Formula; Symmetry; System; Theory; Ionization potential [eV]
monoclinic MoSr2O5; #5; (100) slab, from the bulk band edges; ML-r²SCAN; 5.30